Machine-learning estimates, not calculations

Task: estimate the ML-predicted r²SCAN+rVV10 result for a cerium (111)/potassium bromide (001) (rock salt type) stack (remark: this method failed a lab check: a work of adhesion's change between two substrates).
Answer: separation work 0.43 J/m^2

Task: estimate the ML-predicted r²SCAN+rVV10 result for the cubic ScRh$_{3}$ (100)/cubic lithium oxide (111) interface (remark: this method failed a lab check: work of separation).
Answer: ideal work of separation (W$_{sep}$) 1 J/m^2

Q: What does ML-predicted r²SCAN+rVV10 give for the hexagonal YCu$_{5}$ (0001)/cubic ZrRh$_{3}$ (111) interface?
A: The ideal work of separation (W$_{sep}$) is 4.3 J/m^2.

Task: estimate the ML-predicted r²SCAN+rVV10 result for the hexagonal yttrium disilicide (10-11)/cubic niobium carbide (100) interface.
Answer: ideal work of separation (W$_{sep}$) 1.43 J/m^2

Task: estimate the ML-predicted r²SCAN+rVV10 result for the orthorhombic copper germanide (100)/orthorhombic diniobium carbide (100) interface.
Answer: ideal work of separation (W$_{sep}$) 3.39 J/m^2

Task: estimate the ML-predicted r²SCAN+rVV10 result for the cubic FeNi$_{3}$ (100)/tetragonal indium (110) interface.
Answer: ideal work of separation (W$_{sep}$) 2.64 J/m^2

Q: What does ML-predicted r²SCAN+rVV10 give for a palladium (001)/ruthenium diboride (110) (ruthenium diboride type) stack (remark: this method has passed no lab check, and failed one on pairs that react)?
A: The separation work is 4.33 J/m^2.

Task: estimate the ML-predicted r²SCAN+rVV10 result for the hexagonal Zr$_{5}$Al$_{3}$C (10-10)/hexagonal Zr$_{5}$Si$_{3}$ (10-10) interface.
Answer: ideal work of separation (W$_{sep}$) 4.15 J/m^2

Task: estimate the ML-predicted r²SCAN+rVV10 result for I41/amd Sn(101) on P42/mnm MgF2(100) (remark: this method failed a lab check: work of separation).
Answer: ideal work of separation (W$_{sep}$) 0.26 J/m^2

Task: estimate the ML-predicted r²SCAN+rVV10 result for Fm-3m Ir(111) on C2/m NbSb2(10-1).
Answer: ideal work of separation (W$_{sep}$) 2.69 J/m^2

Task: estimate the ML-predicted r²SCAN+rVV10 result for the orthorhombic ZrGeTe$_{4}$ (010)/cubic HfPdSn (110) interface.
Answer: ideal work of separation (W$_{sep}$) 1.19 J/m^2

Task: estimate the ML-predicted r²SCAN+rVV10 result for the hexagonal tantalum diboride (0001)/hexagonal LiPd (10-11) interface.
Answer: ideal work of separation (W$_{sep}$) 3.49 J/m^2

Task: estimate the ML-predicted r²SCAN+rVV10 result for P63/mmc Ti2GaC(0001) on P63/mmc K3Bi(0001) (remark: this method failed a lab check: work of separation).
Answer: ideal work of separation (W$_{sep}$) 0.79 J/m^2

Q: What does ML-predicted r²SCAN+rVV10 give for I41/a CaZnF4(101) on R-3m B6As(0001)?
A: The ideal work of separation (W$_{sep}$) is 2.04 J/m^2.

Task: estimate the ML-predicted r²SCAN+rVV10 result for the tetragonal FeNi (101)/cubic aluminum (111) interface.
Answer: ideal work of separation (W$_{sep}$) 3.58 J/m^2

Q: What does ML-predicted r²SCAN+rVV10 give for the cubic zinc selenide (111)A/rhombohedral thallium bismuth sulfide (0001) interface?
A: The ideal work of separation (W$_{sep}$) is 0.31 J/m^2.

Task: estimate the ML-predicted r²SCAN+rVV10 result for a strontium (001)/tantalum nitride (001) (rock salt structure) stack (remark: this method has passed no lab check, and failed one on pairs that react).
Answer: separation work 1.27 J/m^2

Q: What does ML-predicted r²SCAN+rVV10 give for the rhombohedral RbLuO$_{2}$ (10-14)/tin selenide (100) [Pnma] interface?
A: The ideal work of separation (W$_{sep}$) is 0.52 J/m^2.

Task: estimate the ML-predicted r²SCAN+rVV10 result for the cubic titanium carbide (100)/hexagonal YGa$_{2}$ (11-20) interface.
Answer: ideal work of separation (W$_{sep}$) 2.01 J/m^2

Q: What does ML-predicted r²SCAN+rVV10 give for the hexagonal zirconium (10-11)/tetragonal dimolybdenum nitride (101) interface?
A: The ideal work of separation (W$_{sep}$) is 4.53 J/m^2.

Task: estimate the ML-predicted r²SCAN+rVV10 result for the orthorhombic hafnium monosilicide (001)/tetragonal iron platinum (001) interface.
Answer: ideal work of separation (W$_{sep}$) 3.78 J/m^2

Task: estimate the ML-predicted r²SCAN+rVV10 result for P63/mmc NbSe2(0001) on I4/m Nb5Se4(110).
Answer: ideal work of separation (W$_{sep}$) 0.82 J/m^2

Q: What does ML-predicted r²SCAN+rVV10 give for the tetragonal Pt$_{3}$Ge (112)/orthorhombic germanium selenide (001) interface (remark: this method failed a lab check: work of separation)?
A: The ideal work of separation (W$_{sep}$) is 1.2 J/m^2.

Task: estimate the ML-predicted r²SCAN+rVV10 result for Im-3m V(100) on Fm-3m Co2MnGa(110).
Answer: ideal work of separation (W$_{sep}$) 4.52 J/m^2